# Approximate values from a learned model for real and hypothetical materials (not calculations)

[ML-DFT-HSE06] AgCuZnSnSe4 (space group I-4), Li on Zn's site (remark: further charges may be stable): acceptor level (0/-1) above E_v = 0.0 eV
[ML-r²SCAN with HSE06 band edges] Zn2VN3 (space group No. 36), Ag incorporated on the Zn sublattice (Ag_Zn) (remark: further charges may be stable): acceptor level (0/-1) above E_v = 0.9 eV
[ML-r²SCAN with HSE06 band edges] B3 MgS, Mn incorporated on the Mg sublattice (MnMg) (remark: further charges may be stable): acceptor level (0/-1) above E_v = 4.5 eV
[ML-r²SCAN with HSE06 band edges] AgCuIn2S4 (space group No. 121), P incorporated on the S sublattice (PS) (remark: further charges may be stable): acceptor level (0/-1) above E_v = 0.8 eV
[ML-DFT-HSE06] RbMoO2(AsO4) (space group No. 70), N incorporated on the O sublattice (NO) (remark: further charges may be stable): acceptor level (0/-1) above E_v = 2.2 eV
[ML-DFT-HSE06] CsPaB2O6 (space group No. 31), W incorporated on the Pa sublattice (WPa) (remark: further charges may be stable): acceptor level (0/-1) above E_v = 4.4 eV
[ML-DFT-HSE06] ordered Mg0.75Zn0.25O (space group No. 215), Li incorporated on the Mg sublattice (LiMg) (remark: further charges may be stable): acceptor level (0/-1) above E_v = 1.1 eV
[ML-DD-RSH-CAM] Y2O3 (space group No. 12), S incorporated on the O sublattice (SO) (remark: further charges may be stable): acceptor level (0/-1) above E_v = 6.3 eV